Task: estimate the ML-r2SCAN+rVV10 with HSE06 band edges result for the V(110)–bixbyite-structured Sc2O3(110) interface.
Answer: electron Schottky barrier 1.29 eV

Q: What does ML-r2SCAN+rVV10 with HSE06 band edges give for the TiAl(101)–trigonal boria-structured B2O3(01−11) interface?
A: The electron Schottky barrier is 3.05 eV.

Task: estimate the ML-r2SCAN+rVV10 with HSE06 band edges result for CuZn(110) on C(111) (diamond structure).
Answer: electron Schottky barrier 3.86 eV

Q: What does ML-r2SCAN+rVV10 with HSE06 band edges give for the Pd(001)–olivine-structured Mg2SiO4(100) interface?
A: The electron Schottky barrier is 3.99 eV.

Task: estimate the ML-r2SCAN+rVV10 with HSE06 band edges result for the Pb(111)–TiO2-terminated cubic perovskite-structured SrTiO3(001) interface.
Answer: electron Schottky barrier 0.28 eV

Q: What does ML-r2SCAN+rVV10 with HSE06 band edges give for the Re(0001)–B-type pentoxide-structured Nb2O5(110) interface?
A: The electron Schottky barrier is 0.82 eV.

Task: estimate the ML-r2SCAN+rVV10 with HSE06 band edges result for the CuAu(101)–calcite-structured CaCO3(10−14) interface.
Answer: electron Schottky barrier 4.04 eV

Q: What does ML-r2SCAN+rVV10 with HSE06 band edges give for Pt3Sn(111) on ZrO2(110) (polar orthorhombic hafnia structure)?
A: The electron Schottky barrier is 2.69 eV.

Task: estimate the ML-r2SCAN+rVV10 with HSE06 band edges result for the W(110)–lithium metasilicate-structured Li2SiO3(100) interface.
Answer: electron Schottky barrier 2.63 eV

Task: estimate the ML-r2SCAN+rVV10 with HSE06 band edges result for the Hf(0001)–fluorite-structured BaF2(111) interface.
Answer: electron Schottky barrier 2.03 eV

Task: estimate the ML-r2SCAN+rVV10 with HSE06 band edges result for the CuZn(110)–ZrO2(001) (tetragonal zirconia type) interface.
Answer: electron Schottky barrier 1.11 eV

Q: What does ML-r2SCAN+rVV10 with HSE06 band edges give for the Ag(001)–wurtzite-structured AlN(11−20) interface?
A: The electron Schottky barrier is 2.97 eV.

Q: What does ML-r2SCAN+rVV10 with HSE06 band edges give for the W(110)–monazite-structured LaPO4(010) interface?
A: The electron Schottky barrier is 3.20 eV.

Task: estimate the ML-r2SCAN+rVV10 with HSE06 band edges result for the Cd(0001)–orthorhombic perovskite-structured YAlO3(100) interface.
Answer: electron Schottky barrier 3.03 eV

Q: What does ML-r2SCAN+rVV10 with HSE06 band edges give for the Re(0001)–antifluorite-structured Li2O(110) interface?
A: The electron Schottky barrier is 3.39 eV.

Q: What does ML-r2SCAN+rVV10 with HSE06 band edges give for the TiN(001)–scheelite-structured LiYF4(101) interface?
A: The electron Schottky barrier is 2.59 eV.

Task: estimate the ML-r2SCAN+rVV10 with HSE06 band edges result for the Ag(001)–scheelite-structured SrMoO4(001) interface.
Answer: electron Schottky barrier 0.81 eV

Task: estimate the ML-r2SCAN+rVV10 with HSE06 band edges result for the Na(110)–SiO2(111) (α-cristobalite type) interface.
Answer: electron Schottky barrier 2.76 eV

Task: estimate the ML-r2SCAN+rVV10 with HSE06 band edges result for the Nb(110)–litharge-structured SnO(001) interface.
Answer: electron Schottky barrier -0.16 eV

Q: What does ML-r2SCAN+rVV10 with HSE06 band edges give for Bi(0001) on YVO4(100) (zircon structure)?
A: The electron Schottky barrier is 0.33 eV.

Task: estimate the ML-r2SCAN+rVV10 with HSE06 band edges result for the Ta(110)–Mg-terminated cubic perovskite-structured KMgF3(001) interface.
Answer: electron Schottky barrier 3.54 eV

Task: estimate the ML-r2SCAN+rVV10 with HSE06 band edges result for the TiAl(101)–rock salt-structured KBr(110) interface.
Answer: electron Schottky barrier 1.38 eV

Q: What does ML-r2SCAN+rVV10 with HSE06 band edges give for the Au(001)–B-type pentoxide-structured Nb2O5(111) interface?
A: The electron Schottky barrier is 0.85 eV.

Task: estimate the ML-r2SCAN+rVV10 with HSE06 band edges result for the Re(0001)–wurtzite-structured ZnO(11−20) interface.
Answer: electron Schottky barrier -0.01 eV

Q: What does ML-r2SCAN+rVV10 with HSE06 band edges give for Cu3Au(111) on ZrO2(−111) (baddeleyite structure)?
A: The electron Schottky barrier is 1.62 eV.

Task: estimate the ML-r2SCAN+rVV10 with HSE06 band edges result for the Os(0001)–antifluorite-structured Li2O(110) interface.
Answer: electron Schottky barrier 3.74 eV

Task: estimate the ML-r2SCAN+rVV10 with HSE06 band edges result for the Na(110)–orthorhombic perovskite-structured LaScO3(100) interface.
Answer: electron Schottky barrier 1.45 eV

Q: What does ML-r2SCAN+rVV10 with HSE06 band edges give for the Ir(111)–fluorite-structured BaF2(111) interface?
A: The electron Schottky barrier is 4.20 eV.

Task: estimate the ML-r2SCAN+rVV10 with HSE06 band edges result for the CuAu(101)–rock salt-structured CaO(110) interface.
Answer: electron Schottky barrier 2.51 eV

Q: What does ML-r2SCAN+rVV10 with HSE06 band edges give for the Bi(0001)–lithiophosphate-structured Li3PO4(110) interface?
A: The electron Schottky barrier is 5.10 eV.

Q: What does ML-r2SCAN+rVV10 with HSE06 band edges give for Mo(110) on B2O3(01−11) (trigonal boria structure)?
A: The electron Schottky barrier is 3.25 eV.

Task: estimate the ML-r2SCAN+rVV10 with HSE06 band edges result for the Rh(111)–SiC(11−20) (4H type) interface.
Answer: electron Schottky barrier 1.76 eV